MgFe2HgSe2S2 (C2221) (temperature: 300) was studied in ML-r2SCAN+rVV10, where its mean lattice thermal conductivity with one isotope of each element at 300 K by the Boltzmann equation in r2SCAN equals 1.3 W/(m K). CdHfTaO5 (C2/c) was studied in ML-HSE, where its electronic permittivity equals 4.7. Within ML-r²SCAN, Cr4WSi3 (I4/mcm) is found to have a shear modulus of 126 GPa. Ge36Al15S49 glass was studied in ML-r2SCAN+D3 (remark: a learned potential made the glass), where its formation energy equals -0.5 eV/atom.